Estimated by a model fitted to DFT

monoclinic HfO2, Cu on Hf's site next to interstitial Cu
functional: ML-HSE06
remark: shallow levels aren't counted
ε(+1/0) − E_V: 1.22 eV

wurtzite GaN (space group P6₃mc), vanadium interstitial next to the chromium interstitial
functional: estimated DFT-HSE06
binding energy for Fermi energy at the conduction band edge (isolated defects minus complex): 1.36 eV